melt-quenched amorphous magnesium scandium oxide (Sc/(Mg+Sc) = 0.09) by ML-r2SCAN+rVV10 (remark: a learned potential made the glass) => Young's modulus 124 GPa